Surrogate-model predictions

I4/mmm TiH2(101) on I4/m Nb5Se4(110) / ML-estimated r²SCAN+rVV10 / work of separation per unit area 1.32 J/m^2
MoSi<sub>2</sub> (101) grown on CuAl (11-2) / ML-estimated r²SCAN+rVV10 / work of separation per unit area 2.99 J/m^2
BaAg<sub>5</sub> (11-21) grown on MoGe<sub>2</sub> (101) / ML-estimated r²SCAN+rVV10 / work of separation per unit area 1.93 J/m^2
Pm-3m Ti3InN(100) on Fm-3m SrS(100) / ML-estimated r²SCAN+rVV10 (remark: this method failed a lab check: work of separation) / work of separation per unit area 1.05 J/m^2